Estimated by a model fitted to DFT

surrogate r2SCAN+rVV10 predicts that P-3m1 Ni2In3(01-11) on P-3m1 SrMg2As2(0001) (remark: this method failed a lab check: work of separation) has a work of separation of 1 J/m².
surrogate r2SCAN+rVV10 gives Au(111) on MgWO4(−111) (wolframite structure) (remark: this method failed a lab check: a work of adhesion's change between two substrates) a work of separation of 0.5 J/m².
surrogate r2SCAN+rVV10 predicts that a P4₂/mnm MgTa₂O₆(100)/I4/mmm Ca₄P₂O(001) stack has a work of separation of 1.2 J/m².
surrogate r2SCAN+rVV10 gives a Cmcm ZrGe₂(010)/P6₃/mmc PtSn(101̄0) stack a work of separation of 1.8 J/m².
surrogate r2SCAN+rVV10 gives a Pmc2₁ ScAlN₂(110) [wurtzite (10-10)]/R3̄m ScAlCO(011̄2) stack a work of separation of 1.7 J/m².
surrogate r2SCAN+rVV10 gives a Pnma Ca₂Sn(001)/Fm3̄m LiBr(100) stack a work of separation of 0.5 J/m².
surrogate r2SCAN+rVV10 predicts that a Fm3̄m Co(100)/Pnna BiTaO₄(010) stack (remark: this method failed a lab check: work of separation) has a work of separation of 0.4 J/m².
surrogate r2SCAN+rVV10 gives a Pm3̄m YbIn(100)/P4/nmm LaSF(001) stack (remark: this method failed a lab check: work of separation) a work of separation of 1.2 J/m².
surrogate r2SCAN+rVV10 gives LaScO₃(100) covered by Cd(0001) (remark: this method failed a lab check: a work of adhesion's change between two substrates) a work of separation of 0.7 J/m².
surrogate r2SCAN+rVV10 gives P4/nmm BiOCl(001) on Pm-3m RbAu(110) a work of separation of 0.3 J/m².
surrogate r2SCAN+rVV10 gives Ir(111) on Sr-ended SrVO3(001) (cubic perovskite structure) (remark: this method has passed no lab check, and failed one on pairs that react) a work of separation of 1.5 J/m².
surrogate r2SCAN+rVV10 predicts that a P6₃/mmc Hf(101̄1)/R3̄m NiBr₂(0001) stack (remark: this method failed a lab check: work of separation) has a work of separation of 0.6 J/m².
surrogate r2SCAN+rVV10 predicts that Imm2 Cu2SnTe3(101) on Fm-3m Al(111) has a work of separation of 1.1 J/m².
surrogate r2SCAN+rVV10 predicts that an I4̄3m Pd₁₆S₇(110)/Fm3̄m InTe(110) stack has a work of separation of 1.9 J/m².
surrogate r2SCAN+rVV10 gives a C2/m Ni₃Sn₄(001)/I4̄2m Cu₂ZnSiTe₄(001) stack (remark: this method failed a lab check: work of separation) a work of separation of 1 J/m².
surrogate r2SCAN+rVV10 predicts that a P4/mmm TaRu(101)/P6̄m2 NbN(101̄0) stack has a work of separation of 3.6 J/m².